Output of a DFT surrogate for possibly hypothetical materials

ML-r2SCAN+rVV10 with HSE06 band edges run on single-layer WSi2N4 contacted by NiSi2(111) (remark: this method failed a lab check) finished: electron barrier = 1.47 eV